Crystal & Symmetry & System & Method & Remark & Result \\
\hline
YIn5(BO3)6 & P-3 & - & ML-DFT-r2SCAN & - & Young's modulus 187 GPa \\
MnFeSbO6 & P42nm & - & ML-r2SCAN+U & - & magnon bandwidth W 23.2 meV \\
monoclinic Hf₉Al₂P₂N₆O₁₇ & No. 14 & at 300 K & ML-DFT-r2SCAN & - & κ-weighted median phonon speed 2.91 km s⁻¹ \\
CrUO4 & P21/c & - & ML-r2SCAN+U & - & energy separation to the next conduction band of the same spin 0.02 eV \\
cubic Tl₄F₇ & No. 199 & neutral vacant F site, F-rich & ML-DFT-r2SCAN & - & E_f (unrelaxed) 3.43 eV \\
monoclinic Ir₄Si₅(001) grown on fcc gold(100), coincidence cell 4 & - & - & ML-r2SCAN+rVV10 & - & CPD -0.64 eV \\
monoclinic Pd₅W₅Cr₂ & No. 12 & - & ML-DFT-r2SCAN & - & reflectance (λ = 650 nm) 62.1 % \\
rhombohedral HCaMg₁₇ & No. 160 & - & ML-DFT-r2SCAN & - & worst-axis resistivity scaling figure of merit ρ0 × λ 20.3 ×10⁻¹⁶ Ω m² \\
PtPd2S4 & C2/m & - & ML-r2SCAN+rVV10 & - & electronic density of states at the Fermi level N(EF) 0.243 per eV per atom \\
rhombohedral SrCrAs₂ & No. 166 & - & ML-DFT-r2SCAN & - & reflectance (λ = 450 nm) 35.4 % \\
TiMg5Ga6 & Immm & - & ML-DFT-r2SCAN & - & dip reflectance 65.3 % \\
P-3m1 Co2AlSi2(11-20) on P212121 Ag2SiO3(011) & - & - & ML-r2SCAN+rVV10 with HSE06 band edges & this method failed a lab check & Schottky barrier height for holes 1.60 eV \\
monoclinic Cs₃Ga₂As₇ & No. 8 & - & ML-r2SCAN+rVV10 & - & hole mass parallel to the c-axis 1.45 m_e \\
orthorhombic YPt & No. 62 & - & ML-DFT-r2SCAN & - & ε1 at 633 nm 2.1 \\
rhombohedral Sr₃Sn₃Mo₅Pt₉W₂ & No. 160 & - & ML-DFT-r2SCAN & - & CIE L* 78.1 \\
hexagonal ZrSbSi & No. 189 & - & ML-DFT-r2SCAN & - & interband contribution to ε2 at 1.25 eV 19.6 \\